The ML-estimated C13 of TiB1.8124Si0.1576 takes the value 90 GPa.